These calculated values have been blurred a little, so none is exact

* alpha-SnO, empty O lattice site adjacent to In occupying one Sn site: approximate HSE06 defect-pair binding energy for In_Sn(-1) + v_O(0) → In_Sn–v_O(-1) 0.16 eV
* InGaZnO4 (space group P2/m), nearest-neighbor pair of interstitial O and Hf in place of one In atom, an ordered alloy: approximate HSE06 transition level for +2/+1 relative to the VBM 0.65 eV
* BAs (space group F-43m), +2 state of Hf_i, zinc-blende: approximate r2SCAN hopping barrier for long-range diffusion (in all three dimensions) 2.61 eV
* theta-Al2O3 (space group C2/m), complex of a Hf atom occupying an Al site and a Si_Al substitution: approximate HSE06 binding energy (positive if they attract) (Hf_Al(-1) + Si_Al(0) → Hf_Al–Si_Al(-1)) 1.29 eV
* HfSiO4 (space group I41/amd), complex of La on the Hf site and Y replacing a Hf atom: approximate HSE06 (remark: a lower state of La_Hf–Y_Hf(+1) may be missing) binding energy (positive if they attract) (Fermi level at the valence band's top) 0.07 eV
* bixbyite In2O3, Mg interstitial in charge state +2: approximate r2SCAN rate-limiting migration barrier (in all three dimensions) 1.25 eV
* β-Ga2O3 (space group C2/m), 1NN complex of Li at an interstitial site with a single C atom replacing O: approximate HSE06 (remark: C_O–Li_i(+5) may not be converged; the host may rearrange around C_O–Li_i(+4); the host may rearrange around C_O–Li_i(+5)) thermodynamic +5/+4 level above the valence band 1.35 eV
* bulk 2H-MoS2, complex of tungsten on the molybdenum site and a hydrogen atom at an interstitial site: approximate HSE06 complex binding energy for total charge +1 0.17 eV
* beta-Si3N4 (space group P63/m), O-on-N substitution next to the Mg_Si substitutional defect: approximate HSE06 location of ε(+1/0) above the valence band edge -0.07 eV
* α-quartz SiO2, nearest-neighbour pair of Ge at a site normally held by Si and the B_Si substitutional defect: approximate HSE06 defect-pair binding energy for B_Si(+1) + Ge_Si(0) → B_Si–Ge_Si(+1) 0.25 eV
* fluorite CaF2, substitutional O on the F sublattice paired with a V_Ca vacancy: approximate HSE06 (remark: O_F–v_Ca(+1) can rearrange into a lower defect; the host may rearrange around O_F–v_Ca(+1); O_F–v_Ca can rearrange into a lower defect; the host may rearrange around O_F(+1); the host may rearrange around v_Ca(0)) complex binding energy for total charge +1 3.42 eV
* InP (space group F-43m), vacancy-assisted Ga on In sites (with V_In) [-3], zinc-blende: approximate r2SCAN activation energy for migration (in all three dimensions) 1.88 eV
* 4H-SiC, complex of F substituting for C and N replacing a C atom: approximate HSE06 binding energy with pair and constituents neutral 1.37 eV
* wurtzite AlN (space group P63mc), substitutional O on the N sublattice next to a N atom at an interstitial site: approximate HSE06 neutral complex dissociation energy 4.25 eV
* diamond cubic Si (space group Fd-3m), Sn on Si's site next to Sn on Si's site: approximate HSE06 binding energy in the neutral charge state -0.3 eV
* zircon, ZrSiO4, nearest-neighbour configuration of Al substituting for Si and substitutional Al on the Si site: approximate HSE06 complex binding energy, Al_Si(-1) + Al_Si(-1) → Al_Si–Al_Si(-2) -0.16 eV
* orthorhombic Si2N2O, P occupying one Si site directly beside substitutional Al on the Si site: approximate HSE06 binding energy (positive if they attract) (Al_Si(0) + P_Si(+1) → Al_Si–P_Si(+1)) 0.89 eV
* garnet Y3Al5O12, Mo atom at an interstitial site with charge +2, unpaired electrons: 2: approximate r2SCAN migration barrier (in all three dimensions) 1.4 eV
* hexagonal GaN, complex of a single Cd atom replacing Ga and P on the N sublattice at nearest-neighbour separation: approximate HSE06 (remark: Cd_Ga–P_N(+5) can rearrange into a lower defect; Cd_Ga–P_N(+5) may not be converged; Cd_Ga–P_N can rearrange into a lower defect) binding energy (positive if they attract) (Fermi level at the valence band's top) 2.83 eV
* HfZrO4 (space group Pc), complex of F at a site normally held by O and Al on the Hf sublattice at nearest-neighbour separation, an ordered alloy: approximate HSE06 0/-1 level, VBM-referenced 5.55 eV
* zinc-blende ZnSe, Pd_i in the 0 charge state: approximate r2SCAN (remark: The lowest form's or the saddle's largest moves, in the smaller cell and then in HSE06, add up to over 0.8 Å, so HSE06's value is less sure) diffusion barrier (in all three dimensions) 0.05 eV
* YF3 (space group Pnma), interstitial S diffusion, orthorhombic, charge -2: approximate HSE06 migration energy (within the (1 0 0) plane) 1.22 eV
* zinc-blende GaP (space group F-43m), O on P's site: approximate HSE06 depth of the +1/0 level below the CBM 0.16 eV
* monoclinic ZrO2, nearest-neighbour pair of a vacancy left by a missing O atom and the Cl_O substitutional defect: approximate HSE06 (remark: Cl_O–v_O(+5) may not be converged; the host may rearrange around Cl_O(+3)) binding energy for E_F pinned at the host's own trapped hole's level -0.09 eV
* germanium, nearest-neighbor pair of a Bi atom occupying a Ge site and Bi substituting for Ge: approximate HSE06 fixed-charge binding energy for Bi_Ge(+1) + Bi_Ge(+1) + 2 e⁻ → Bi_Ge–Bi_Ge(0) 0.1 eV
* rutile SnO2, substitutional Ca on the Sn sublattice: approximate HSE06 ε(-1/-2) referenced to the valence band edge 0.91 eV
* polar orthorhombic HfO2, first-neighbour pair formed by Si at a site normally held by Hf and Sr occupying one Hf site: approximate HSE06 (remark: the host may rearrange around Si_Hf–Sr_Hf(0); the host may rearrange around Sr_Hf(+2)) binding energy (positive if they attract) (Fermi level at the host's own trapped hole's level) 0.18 eV
* 2H-WSe2, Re substituting for W beside a P atom occupying a Se site: approximate HSE06 (remark: the donor level of Re_W is probably too deep) binding energy (positive if they attract) (between neutral defects) 1.58 eV
* CuAu-I ordered InGaAs2, missing In atom beside Zn on the Ga site, an ordered alloy: approximate HSE06 (remark: Zn_Ga–v_In(0) can rearrange into a lower defect; the host may rearrange around Zn_Ga–v_In(0); v_In can rearrange into a lower defect) fixed-charge binding energy for Zn_Ga(-1) + v_In(0) + h⁺ → Zn_Ga–v_In(0) 1.11 eV
* wurtzite ZnO, V_Zn vacancy beside the zinc vacancy: approximate HSE06 binding energy for v_Zn(-2) + v_Zn(-1) → v_Zn–v_Zn(-3) -0.01 eV
* Cu2O (space group Pn-3m), magnesium substituting for copper: approximate HSE06 (remark: the host may rearrange around Mg_Cu(-1)) 0/-1 level, VBM-referenced 1.86 eV
* ZB GaAs, nearest-neighbour pair of Ga on the As sublattice and Zn on the Ga sublattice: approximate HSE06 E(-1/-2) − E_VBM 0.96 eV